Surrogate-model predictions

{"compound": "R-3m HgIn(01-12) on Pnma Mg2SiO4(100)", "method": "ML-estimated r2SCAN+rVV10", "remark": "this method failed a lab check: work of separation", "interface separation energy [J/m^2]": 0.7}
{"compound": "Ti5Al2C3(0001) (R-3m) grown on Hf3Ge2(111) (P4/mbm)", "method": "ML-estimated r2SCAN+rVV10", "interface separation energy [J/m^2]": 3.46}
{"compound": "ZrW2(110) (Fd-3m) grown on MgSe2(110) (Pa-3)", "method": "ML-estimated r2SCAN+rVV10", "remark": "this method failed a lab check: work of separation", "interface separation energy [J/m^2]": 3.48}
{"compound": "ZrS(001) (P4/nmm) grown on YCu5(10-10) (P6/mmm)", "method": "ML-estimated r2SCAN+rVV10", "interface separation energy [J/m^2]": 1.46}